Calculated results with some random noise added

## A-type La2O3, strontium at the lanthanum position neighboring a lanthanum vacancy
approximate DFT-HSE06 results
binding energy E_b (> 0 is attractive) for (Sr(La)-V(La))′′′′ from Sr(La)′ + V(La)′′′: -0.46 eV

## BN (space group F-43m), S on N's site next to Si on B's site
approximate DFT-HSE06 results
E(0/+) - E_VBM: 5.15 eV

## zincblende InP, nitrogen at the phosphorus position neighboring an indium vacancy
approximate DFT-HSE06 results
remark: N_P–v_In(0) can rearrange into a lower defect; the host may rearrange around N_P–v_In(0); N_P–v_In can rearrange into a lower defect; v_In(0) can rearrange into a lower defect; the host may rearrange around v_In(0); v_In can rearrange into a lower defect
binding energy E_b (> 0 is attractive) for neutral pair from neutral constituents: -0.27 eV

## sapphire (Al2O3), silicon at the aluminum position neighboring an aluminum vacancy
approximate DFT-HSE06 results
remark: Si_Al–v_Al(-4) may not be converged; Si_Al–v_Al can rearrange into a lower defect
E(4-/2-) - E_VBM: 8.24 eV

## HfSiO4 (space group I41/amd), Si on Hf's site next to a vacancy of Hf
approximate DFT-HSE06 results
remark: the host may rearrange around Si_Hf–v_Hf(+2); the host may rearrange around Si_Hf–v_Hf(+1)
E_CBM - E(+/2+): 6.62 eV

## wurtzite GaN (space group No. 186), Ar(i) migration, neutral
approximate DFT-r2SCAN results
ΔE_m for migration in the (0 0 1) plane: 1.37 eV

## Ag (space group Fm-3m), He migration by the interstitial mechanism, fcc
approximate DFT-r2SCAN results
migration energy (E_m) for three-dimensional transport: 0.33 eV

## B1 MgO, lithium at the magnesium position neighboring a magnesium vacancy
approximate DFT-HSE06 results
E_CBM - E(3-/2-): 4.59 eV

## bcc Ta (space group No. 229), vacancy-mediated silver diffusion on the tantalum sublattice
approximate DFT-r2SCAN results
migration energy (E_m) for three-dimensional transport: 0.59 eV

## ordered zincblende InGaAs2 (space group No. 115), Sn(i) migration, +2 charge state
approximate DFT-HSE06 results
remark: In r2SCAN a form with the displaced host atom further from the guest, or the host further rearranged, lies up to 0.1 eV below the lowest compact form
ΔE_m for migration in the (0 0 1) plane: 0.94 eV

## Si (space group Fd-3m), B migration by the vacancy mechanism, diamond-cubic, on Si's site, paired with a vacancy of Si, charge 0, unpaired electrons: 1
approximate DFT-HSE06 results
migration energy (E_m) for three-dimensional transport: 2.75 eV

## 2H-WS2, chlorine at the sulfur position neighboring molybdenum at the tungsten position
approximate DFT-HSE06 results
E(0/+) - E_VBM: 0.97 eV

## ferroelectric orthorhombic HfO2, carbon at the oxygen position neighboring titanium at the hafnium position
approximate DFT-HSE06 results
binding energy E_b (> 0 is attractive) for (C(O)-Ti(Hf))′′′ from C(O)′′ + Ti(Hf)′: -0.17 eV

## β-Ga2O3 (space group C2/m), Al on Ga's site next to interstitial O
approximate DFT-HSE06 results
E(0/+) - E_VBM: 1.53 eV

## bixbyite Sc2O3 (space group No. 206), Ga(i) migration, +3 charge state
approximate DFT-r2SCAN results
migration energy (E_m) for three-dimensional transport: 1.52 eV

## 3C-SiC (space group No. 216), boron at the silicon position neighboring boron at the silicon position
approximate DFT-HSE06 results
binding energy E_b (> 0 is attractive) for Fermi energy at mid-gap: -0.57 eV

## cubic Y2O3, fluorine at the oxygen position neighboring hafnium at the yttrium position
approximate DFT-HSE06 results
binding energy E_b (> 0 is attractive) for (F(O)-Hf(Y))^{×} from F(O)′ + Hf(Y)^{•}: 0.51 eV

## monoclinic ZrO2 (space group No. 14), lanthanum at the zirconium position neighboring yttrium at the zirconium position
approximate DFT-HSE06 results
binding energy E_b (> 0 is attractive) for neutral pair from neutral constituents: 0.94 eV

## diamond-cubic C (space group No. 227), In(i) migration, +1 charge state
approximate DFT-r2SCAN results
remark: In r2SCAN a form with the displaced host atom further from the guest, or the host further rearranged, lies up to 0.6 eV below the lowest compact form; At the highest saddle the closed shell isn't the lowest electronic state; If the spin changes on the way, to 2 unpaired electrons, the barrier in r2SCAN could be as low as 4.68 eV; If the spin changes on the way, to 2 unpaired electrons, the barrier in HSE06 could be as low as 4.81 eV
migration energy (E_m) for three-dimensional transport: 5.19 eV

## B4 ZnO, oxygen vacancy neighboring a zinc vacancy
approximate DFT-HSE06 results
binding energy E_b (> 0 is attractive) for Fermi energy at mid-gap: 2.58 eV

## cubic CaF2 (space group No. 225), lanthanum at the calcium position neighboring a calcium vacancy
approximate DFT-HSE06 results
remark: at or just beyond a band edge in HSE06
E(2-/-) - E_VBM: 9.09 eV

## monoclinic HfZrO4 (space group No. 7), tantalum at the hafnium position neighboring an interstitial hydrogen atom, alloy in an ordered configuration
approximate DFT-HSE06 results
binding energy E_b (> 0 is attractive) for (Ta(Hf)-H(i))′ from Ta(Hf)^{×} + H(i)′: 0.22 eV

## zincblende GaAs (space group No. 216), gallium antisite on the arsenic site neighboring tin at the gallium position
approximate DFT-HSE06 results
remark: Ga_As–Sn_Ga(0) can rearrange into a lower defect
binding energy E_b (> 0 is attractive) for (Ga(As)-Sn(Ga))^{×} from Ga(As)′ + Sn(Ga)^{•}: 0.57 eV

## α-quartz SiO2 (space group No. 154), germanium at the silicon position neighboring sulfur at the oxygen position
approximate DFT-HSE06 results
binding energy E_b (> 0 is attractive) for (Ge(Si)-S(O))^{•} from Ge(Si)^{×} + S(O)^{•}: 0.57 eV

## rutile TiO2 (space group No. 136), magnesium at the titanium position neighboring an interstitial hydrogen atom
approximate DFT-HSE06 results
remark: sensitive to the host's soft mode
binding energy E_b (> 0 is attractive) for neutral pair from neutral constituents: 2.83 eV

## ordered crystalline InGaZnO4 (space group No. 10), Ca(i) migration, +2 charge state
approximate DFT-HSE06 results
migration energy barrier along the [0 1 0] direction: 1.3 eV

## zincblende ZnS (space group No. 216), vacancy-mediated nickel diffusion on the zinc sublattice, -2 charge state, unpaired electrons: 2
approximate DFT-HSE06 results
migration energy (E_m) for three-dimensional transport: 1.26 eV

## diamond-cubic Ge (space group No. 227), Zr(i) migration, +2 charge state, unpaired electrons: 2
approximate DFT-r2SCAN results
migration energy (E_m) for three-dimensional transport: 1.71 eV

## rutile GeO2 (space group No. 136), silicon at the germanium position neighboring a germanium vacancy
approximate DFT-HSE06 results
remark: Si_Ge–v_Ge(-4) may not be converged; Si_Ge–v_Ge can rearrange into a lower defect; v_Ge(-4) may not be converged; v_Ge can rearrange into a lower defect
binding energy E_b (> 0 is attractive) for (Si(Ge)-V(Ge))′′′′ from Si(Ge)^{×} + V(Ge)′′′′: -0.42 eV

## bulk 2H-MoS2 (space group No. 194), Cl(i) migration, -1 charge state
approximate DFT-HSE06 results
remark: r2SCAN's barrier changed by -0.26 eV from the smaller supercell to the larger, so it may not be converged in the cell's size
ΔE_m for migration in the (0 0 1) plane: 0.71 eV

## zincblende AlAs, oxygen at the arsenic position neighboring an interstitial hydrogen atom
approximate DFT-HSE06 results
E(0/2+) - E_VBM: 0.58 eV

## AlN (space group P63mc), La migration by the vacancy mechanism, wurtzite, on Al's site, paired with a vacancy of Al, charge -3
approximate DFT-r2SCAN results
ΔE_m for migration in the (0 0 1) plane: 3.07 eV